Surrogate-model predictions

Sn(100) [I4_1/amd] on ZrOS(110) [P2_13] / ML-estimated r2SCAN+rVV10 (remark: this method failed a lab check: work of separation) / work of interfacial separation: 0.57 J/m^2
Ti4O5(101) [I4/m] on PtSn(10-11) [P6_3/mmc] / ML-estimated r2SCAN+rVV10 / work of interfacial separation: 3.34 J/m^2
Ta2C(0001) [P-3m1] on LuPd(100) [Pm-3m] / ML-estimated r2SCAN+rVV10 / work of interfacial separation: 3.73 J/m^2
Fm-3m LaSe(100) on Pnnm CaCl2(010) / ML-estimated r2SCAN+rVV10 (remark: this method failed a lab check: work of separation) / work of interfacial separation: 0.36 J/m^2
Pm-3n Mo3Si(100) on Fm-3m K2PtCl6(100) / ML-estimated r2SCAN+rVV10 (remark: this method failed a lab check: work of separation) / work of interfacial separation: 1.66 J/m^2
Ti5Se4(100) [I4/m] on CuGaSe2(110) [I-42d] / ML-estimated r2SCAN+rVV10 (remark: this method failed a lab check: work of separation) / work of interfacial separation: 0.4 J/m^2
Pd(100) [Fm-3m] on Cu2CdGeTe4(103) [I-42m] / ML-estimated r2SCAN+rVV10 (remark: this method failed a lab check: work of separation) / work of interfacial separation: 2.61 J/m^2
LaCuO3(01-12) [R-3c] on Ca(100) [Fm-3m] / ML-estimated r2SCAN+rVV10 / work of interfacial separation: 5.44 J/m^2
NiB(010) [Cmcm] on PtTe(0001) [R-3m] / ML-estimated r2SCAN+rVV10 / work of interfacial separation: 1.11 J/m^2
ZrSiO4(100) [I4_1/amd] on InVO4(010) [Cmcm] / ML-estimated r2SCAN+rVV10 / work of interfacial separation: 2.09 J/m^2
Sr2PdO3(001) [Immm] on TlBiTe2(10-14) [R-3m] / ML-estimated r2SCAN+rVV10 / work of interfacial separation: 0.51 J/m^2
KErS2(0001) [R-3m] on CuInSe2(110) [I-42d] / ML-estimated r2SCAN+rVV10 / work of interfacial separation: 0.28 J/m^2